Calculated results with some random noise added

According to approximate HSE06, the 1NN complex of one Nb atom in place of a host Hf atom with the Hf vacancy in baddeleyite-type HfO2 (remark: the host may rearrange around Nb_Hf–v_Hf(0); Nb_Hf–v_Hf can rearrange into a lower defect; the host may rearrange around v_Hf(0)) has a binding energy of the neutral pair of 2.4 eV.
According to approximate HSE06, As substituting for Si adjacent to the N_C substitutional defect in 4H-SiC has a binding energy (positive if they attract) (Fermi level at the valence band's top) of -0.9 eV.
At the approximate HSE06 level, Sn substituting for In with a single Ga atom replacing In as its nearest neighbour in bixbyite In2O3 shows a binding energy for all-neutral constituents of -0.1 eV.
According to approximate HSE06, a complex of Mg replacing a B atom and a vacancy on the B site in bulk hexagonal BN (remark: Mg_B–v_B(0) can rearrange into a lower defect; Mg_B–v_B(0) has rearranged away from the named sites; Mg_B–v_B can rearrange into a lower defect; v_B can rearrange into a lower defect) has a complex binding energy, Mg_B(0) + v_B(0) → Mg_B–v_B(0) of 3.78 eV.
At the approximate HSE06 level, the 1NN complex of Ge substituting for Ga with S at a site normally held by O in β-Ga2O3 (remark: Ge_Ga–S_O(+5) may not be converged; the host may rearrange around Ge_Ga–S_O(+5); S_O(+4) may not be converged; the host may rearrange around S_O(+4)) shows a complex binding energy for total charge +5 of -1.47 eV.
At the approximate HSE06 level, substitutional Cd on the Ga site and an extra Be atom between lattice sites on neighbouring sites in wurtzite GaN shows a complex binding energy with E_F at the valence band's top of 0.71 eV.
According to approximate HSE06, a complex of Al replacing a Hf atom and a Si atom occupying a Hf site in HfZrO4 (Pc) (an ordered alloy) has a binding energy (positive if they attract) (Al_Hf(-1) + Si_Hf(0) → Al_Hf–Si_Hf(-1)) of 0.61 eV.
According to approximate HSE06, the C_Al-V_Al complex in α-Al2O3 (remark: v_Al can rearrange into a lower defect) has a defect-pair binding energy for C_Al(+1) + v_Al(-2) → C_Al–v_Al(-1) of 2.19 eV.
At the approximate HSE06 level, the nearest-neighbour pair of Y occupying one Zr site and Mg substituting for Zr in monoclinic ZrO2 (P21/c) shows an association energy for Mg_Zr(0) + Y_Zr(-1) → Mg_Zr–Y_Zr(-1) of -0.08 eV.
At the approximate HSE06 level, the H_i defect directly beside a single Mg vacancy in rock-salt MgO shows a binding energy (positive if they attract) (v_Mg(-2) + H_i(-1) → v_Mg–H_i(-3)) of -0.36 eV.
According to approximate HSE06, carbon in place of one silicon atom next to a H_i interstitial in silicon has a fixed-charge binding energy for C_Si(0) + H_i(-1) → C_Si–H_i(-1) of 0.97 eV.
According to approximate HSE06, a nearest-neighbor pair of tin in place of one gallium atom and a nitrogen atom occupying an oxygen site in crystalline InGaZnO4, with Ga and Zn ordered in rows has a binding energy evaluated at the conduction band's bottom of 0.88 eV.